Approximate values from a learned model (not first-principles results):

ML-r²SCAN gives the (3 0 -1) face of aluminum zirconium nitride (AlZr₆N₃) (P2₁/m) a work function of 3.89 eV.